Approximate values from a learned model for materials that may not exist (not calculations).

KAgPuTe3 [Cmcm], (010) surface / ML-r2SCAN+rVV10 / surface energy per unit area 0.32 J/m²
amorphous Ge22P10Se68 / ML-r2SCAN+rVV10 (remark: a learned potential made the glass) / Young's modulus 14.4 GPa
(010) orthorhombic Ba5Ti2Zr2O13 surface [Cmcm] / ML-r2SCAN / ionization energy 3.80 eV
rhombohedral palladium disulfide [R-3m] / ML-r2SCAN+rVV10 (remark: without LO-TO splitting) / highest phonon wavenumber at q = 0 (without LO–TO splitting) 376 cm⁻¹
triclinic Ca2Sc4Ni3Ag2Hg2Pb10 [P1] / ML-r2SCAN / predicted bandgap 0.00 eV
hexagonal hafnium metal [P6_3/mmc], dilute Co dopant / ML-r2SCAN / enthalpy of dissolution of the solute from its elemental form 1.07 eV
a-SiO2/a-HfO2 (oxide layer: 75% Pb + 25% V) / ML-r2SCAN (remark: a learned potential made the glass; this method failed a lab check; the HfO2 is largely crystalline) / change in threshold voltage -0.756 V
orthorhombic Li2SnTe2S [Cmc2_1], substitutional oxygen impurity at the tellurium site / ML-r2SCAN+rVV10 with HSE06 band edges (remark: further charges may be stable) / E(0/1-) - E_VBM 1.73 eV
orthorhombic Rb2NiSe3 [Cmcm] / ML-r2SCAN / bulk modulus K 21.5 GPa
monoclinic Sr2Al4PoO7 [C2] / ML-r2SCAN+rVV10 / predicted bandgap 2.55 eV
IrGe(001) contact on MgMoN2(0001) / ML-r2SCAN+rVV10 with HSE06 band edges (remark: this method failed a lab check) / E_c − E_F at the interface 1.56 eV
(0001) rhombohedral Bi3AlO6 surface [R-3] / ML-r2SCAN+rVV10 / ionization energy 4.50 eV
CuAl2(101)/RhF3(01-12) interface / ML-r2SCAN+rVV10 (remark: this method failed a lab check) / work of separation W_sep 3.09 J/m²
trigonal NiGa2TeO6 [P31m] / ML-r2SCAN+U / formation energy per atom -1.59 eV atom⁻¹
orthorhombic In2Cu5Ir9S4 [Cmmm] / ML-r2SCAN / electrical resistivity at 300 K 49 μΩ cm
Mg3Ta4TiTe10Se5 [I4/mmm] / ML-r2SCAN+rVV10 / predicted bandgap 0.00 eV
monoclinic magnesium gallium sulfide [C2/c] / ML-r2SCAN / r2SCAN-calculated ε_inf 5.15
Li6BeO4 [R-3m] / ML-r2SCAN / formation energy per atom -2.13 eV atom⁻¹
triclinic Al2Bi2As2Se2O17 [P-1] / ML-DD-RSH-CAM with spin-orbit coupling / predicted bandgap 6.16 eV
orthorhombic Rh2RuTe6 [P2_12_12_1] / ML-HSE06 / predicted bandgap 0.05 eV
LiYZn17 [R3m], (11-23) surface / ML-r2SCAN / surface energy per unit area 1.11 J/m²
Be(0001) bonded to WO3(−101) (monoclinic tungsten trioxide type) / ML-r2SCAN+rVV10 with HSE06 band edges / E_c − E_F at the interface -0.02 eV
ThTi7VN3 [P-421m] / ML-r2SCAN / shear modulus μ 78 GPa
Cd(0001) bonded to TiC(110) (rock salt type) / ML-r2SCAN+rVV10 (remark: this method failed a lab check) / work of separation W_sep 2.23 J/m²
amorphous Bi oxide / ML-r2SCAN with HSE06's shift (remark: a learned potential made the glass; this method failed a lab check) / predicted E_g (Tauc) 2.91 eV
tetragonal BaLa2Te4 [I-42d] / ML-r2SCAN+rVV10 / average lattice thermal conductivity κ_L at 300 K without isotope scattering (Boltzmann transport equation, r2SCAN) 1.15 W m⁻¹ K⁻¹
Al2O3 with a FeNb overlayer / ML-r2SCAN (remark: a learned potential made the glass; this method failed a lab check) / effective workfunction Φ_eff 3.85 eV
triclinic BeZrO3 [P1], temperature: 300 / ML-r2SCAN / average lattice thermal conductivity κ_L at 300 K without isotope scattering (Boltzmann transport equation, r2SCAN) 8.1 W m⁻¹ K⁻¹
monoclinic Ca3In2P4 [P2_1/c], substitutional silicon impurity at the phosphorus site / ML-r2SCAN with HSE06 band edges (remark: further charges may be stable) / E(0/1-) - E_VBM 0.28 eV
junction between Ba0.5Ca0.5TiO3 and La0.5Bi0.5ScO3, (001) orientation, at the in-plane lattice constant of NaSbO3 / an ML model of a dielectric-dependent hybrid+SOC (remark: this method failed a lab check) / barrier height for electrons going from Ba0.5Ca0.5TiO3 to La0.5Bi0.5ScO3 1.17 eV
Tc3Lu on amorphous SiO2 / ML-r2SCAN (remark: a learned potential made the glass; this method failed a lab check) / effective workfunction Φ_eff 3.57 eV
Zr5Ge3(10-10) contact on MgAl2O4(110) / ML-r2SCAN+rVV10 with HSE06 band edges (remark: this method failed a lab check) / E_c − E_F at the interface 2.61 eV